Estimates, from a fitted model

Keep in mind that the ML-estimated electron affinity EA of K3AgC4O4N4 is 0.86 eV.